README: all listed values are machine-learned estimates of what the stated method would give and should not be cited as calculations or measurements. Some random noise has been added.

What does ML-r2SCAN give for the segregation energy (energy change on moving the dopant from inside the semiconductor to its most stable interface site) of a substitutional Mg atom at the plane of contact between ZrC and Si(110) (remark: an idealized interface)? -2.7 eV.
What does ML-r2SCAN give for the best-site segregation energy of Ni at an interstitial site at the interface between V2B3 and Si(001) (remark: an idealized interface)? -1.9 eV.
Result for H at an interstitial site at the interface between Hf5Ge3 and Ge(111) (remark: an idealized interface), ML-r2SCAN level, interface segregation energy (referenced to the dopant inside the semiconductor, negative if the best interface site attracts it): -1.6 eV.
Entry for the Zr5Si3/Si(111) heterointerface hosting Sb on a host lattice site (remark: an idealized interface): ML-r2SCAN interfacial segregation energy (energy at the preferred interface site, taking the semiconductor interior as zero) = -0.59 eV.
System: interstitial vanadium placed at the Pd-on-SiGe(001) interface (remark: an idealized interface); functional: ML-r2SCAN; minimum segregation energy (interface minus semiconductor interior, at the most favourable site): -1.7 eV.
